Estimates for ideal, clean interfaces

Crystal  Method  Remark  Work of separation [J m⁻²]
Tm (10-11)/Ru5Si3 (010) interface  ML-predicted r2SCAN+rVV10  -  4.2
Sn-terminated Zr2SnC (0001)–TiAl (101) interface  ML-predicted r2SCAN+rVV10  this method has passed no lab check, and failed one on pairs that react  2.9
LaCuOSe (100)/Rb2S3 (110) interface  ML-predicted r2SCAN+rVV10  -  0.4
Mo2N (001)/HgI2 (001) interface  ML-predicted r2SCAN+rVV10  this method failed a lab check: work of separation  1.7